Surrogate-model predictions

{"formula": "diamond-cubic germanium", "case": "interstitial Au diffusion, charge state +1", "xc": "ML-predicted hybrid DFT (HSE06)", "migration barrier [eV]": 0.16}
{"formula": "hexagonal lanthanum oxide", "case": "migration of the Nb_La–V_La pair, charge state -1", "xc": "ML-estimated DFT (r2SCAN)", "migration barrier [eV]": 2.07}
{"formula": "cuprite cuprous oxide", "case": "interstitial Al diffusion, charge state +1", "xc": "ML-estimated hybrid DFT (HSE06)", "migration barrier [eV]": 0.89}
{"formula": "monoclinic hafnium oxide", "case": "interstitial Pd diffusion, charge state +4", "xc": "ML-estimated hybrid DFT (HSE06)", "migration barrier [eV]": 3.57}
{"formula": "GaN", "sg": "P63mc", "case": "I migration by the vacancy mechanism, wurtzite, on N's site, paired with a vacancy of N, charge +3", "xc": "estimated DFT (r2SCAN)", "migration barrier [eV]": 3.99}
{"formula": "zinc-blende gallium arsenide", "case": "migration of the Mn_Ga–V_Ga pair, charge state -4", "xc": "ML-estimated DFT (r2SCAN)", "migration barrier [eV]": 2.02}
{"formula": "zinc-blende cadmium telluride", "case": "interstitial Si diffusion, charge state 0", "xc": "surrogate hybrid DFT (HSE06)", "migration barrier [eV]": 0.57}
{"formula": "hexagonal boron nitride", "case": "interstitial K diffusion, charge state +1", "xc": "ML-hybrid DFT (HSE06)", "migration barrier [eV]": 0.45}
{"formula": "bixbyite indium oxide", "case": "interstitial Ti diffusion, charge state +2", "xc": "surrogate hybrid DFT (HSE06)", "migration barrier [eV]": 1.65}
{"formula": "corundum alumina", "case": "interstitial N diffusion, charge state -1", "xc": "ML-estimated DFT (r2SCAN)", "migration barrier [eV]": 1.84}
{"formula": "Sc2O3", "sg": "Ia-3", "case": "Ni migration by the interstitial mechanism, bixbyite, charge +1", "xc": "ML-estimated hybrid DFT (HSE06)", "migration barrier [eV]": 1.2}
{"formula": "zinc-blende gallium antimonide", "case": "interstitial Hf diffusion, charge state +1", "xc": "ML-estimated hybrid DFT (HSE06)", "migration barrier [eV]": 1.8}